Formula & Symmetry & System & Functional & Surface energy [J/m²] \\
\hline
cubic Re$_2$Nb$_3$N(211) surface & P4$_1$32, cubic & - & ML-r2SCAN & 2.68 \\
orthorhombic YSe$_2$(110) surface & Immm, orthorhombic & - & ML-r2SCAN+rVV10 & 0.50 \\
LaPd4Sb & Cmmm & (021) surface & ML-r2SCAN & 1.16 \\
Ca4In2WO8Cl4 & P-1 & (001) surface & ML-r2SCAN+rVV10 & 0.30 \\
Ni6V4OS & Pm & (310) surface & ML-r2SCAN & 1.73 \\
tetragonal Ta$_4$Y$_5$O(110) surface & I4/m, tetragonal & - & ML-r2SCAN+rVV10 & 1.40 \\
LaCu2Ga & R-3m & (0001) surface & ML-r2SCAN & 1.14 \\
cubic GaMn$_4$CuSe$_8$(100) surface & F-43m, cubic & - & ML-r2SCAN & 0.37 \\